Estimates from a network trained on simulations for real and hypothetical materials (not calculations):

Nb₃LiRbCl₉ [P-1] by ML-r2SCAN with spin–orbit coupling → linear spin-splitting coefficient of the conduction band 0.0000 eV Å
Sr₂Cs₃F₇ [I4/mmm] by ML-r2SCAN with spin–orbit coupling → linear spin-splitting coefficient of the conduction band 0.0000 eV Å
InCa₃Se₄I [I4/mcm] by ML-r2SCAN with spin–orbit coupling → linear spin-splitting coefficient of the conduction band 0.0000 eV Å
Rb2USe4 [I4/mmm] by ML-r2SCAN with spin–orbit coupling → linear spin-splitting coefficient of the conduction band 0.0000 eV Å
Ge₂TeS₆ [C2] by ML-r2SCAN with spin–orbit coupling → linear spin-splitting coefficient of the conduction band 0.5323 eV Å
Ta₂WCs₂O₉ [P2₁/c] by ML-r2SCAN with spin–orbit coupling → linear spin-splitting coefficient of the conduction band 0.0000 eV Å
FeTeC₂SO₁₀ [P2₁/c] by ML-r2SCAN with spin–orbit coupling → linear spin-splitting coefficient of the conduction band 0.0000 eV Å
Ag₆W₃O₂₀Se₄ [P2₁] by ML-r2SCAN with spin–orbit coupling → linear spin-splitting coefficient of the conduction band 0.0866 eV Å
In₂Cu₂Te₃S [C2] by ML-r2SCAN with spin–orbit coupling → linear spin-splitting coefficient of the conduction band 0.9096 eV Å
NbAg₃O₃S [R3m] by ML-r2SCAN with spin–orbit coupling → linear spin-splitting coefficient of the conduction band 0.0683 eV Å
Hf3Pt3CuInSn2 [Imm2] by ML-r2SCAN with spin–orbit coupling → linear spin-splitting coefficient of the conduction band 0.1967 eV Å
Ca₅B₃O₉F [Cm] by ML-r2SCAN with spin–orbit coupling → linear spin-splitting coefficient of the conduction band 0.0443 eV Å
C₆H₁₀CdCl₄P₂ [P2₁/c] by ML-r2SCAN with spin–orbit coupling → linear spin-splitting coefficient of the conduction band 0.0000 eV Å
SnBaBr₄ [P4/mmm] by ML-r2SCAN with spin–orbit coupling → linear spin-splitting coefficient of the conduction band 0.0000 eV Å
C₁₆H₁₅NO₂Se [P-1] by ML-r2SCAN with spin–orbit coupling → linear spin-splitting coefficient of the conduction band 0.0000 eV Å
Sr₃OSe₂ [Pm] by ML-r2SCAN with spin–orbit coupling → linear spin-splitting coefficient of the conduction band 0.0774 eV Å
C24H32ZnN4O14S2 [P-1] by ML-r2SCAN with spin–orbit coupling → linear spin-splitting coefficient of the conduction band 0.0000 eV Å
KFrS [Ccce] by ML-r2SCAN with spin–orbit coupling → linear spin-splitting coefficient of the conduction band 0.0000 eV Å
K2MoAs2O9 [P21/c] by ML-r2SCAN with spin–orbit coupling → linear spin-splitting coefficient of the conduction band 0.0000 eV Å
Ga₃InSe₅ [P1] by ML-r2SCAN with spin–orbit coupling → linear spin-splitting coefficient of the conduction band 0.1504 eV Å
UAg₂Mg₂S₆ [C2/m] by ML-r2SCAN with spin–orbit coupling → linear spin-splitting coefficient of the conduction band 0.0000 eV Å
AlNa₃B₄O₉ [P2₁/m] by ML-r2SCAN with spin–orbit coupling → linear spin-splitting coefficient of the conduction band 0.0000 eV Å
RhNaTe₂ [P-3m1] by ML-r2SCAN with spin–orbit coupling → linear spin-splitting coefficient of the conduction band 0.0000 eV Å
NbSr₂N₃ [C2/c] by ML-r2SCAN with spin–orbit coupling → linear spin-splitting coefficient of the conduction band 0.0000 eV Å
Be₄MgCN₂ [R-3m] by ML-r2SCAN with spin–orbit coupling → linear spin-splitting coefficient of the conduction band 0.0000 eV Å
Y₂LaCs₃Te₆ [C2/m] by ML-r2SCAN with spin–orbit coupling → linear spin-splitting coefficient of the conduction band 0.0000 eV Å
B₄H₉N [P2₁/c] by ML-r2SCAN with spin–orbit coupling → linear spin-splitting coefficient of the conduction band 0.0000 eV Å
AgSr₂Sb [Fm-3m] by ML-r2SCAN with spin–orbit coupling → linear spin-splitting coefficient of the conduction band 0.0000 eV Å
NiSrAtO₆ [P312] by ML-r2SCAN with spin–orbit coupling → linear spin-splitting coefficient of the conduction band 0.1219 eV Å
Mo₂LaLiO₈ [P-1] by ML-r2SCAN with spin–orbit coupling → linear spin-splitting coefficient of the conduction band 0.0000 eV Å
C₂₀H₁₅Br₂AuO [P-1] by ML-r2SCAN with spin–orbit coupling → linear spin-splitting coefficient of the conduction band 0.0000 eV Å
SnTaScCsSe₂O₁₀ [P-1] by ML-r2SCAN with spin–orbit coupling → linear spin-splitting coefficient of the conduction band 0.0000 eV Å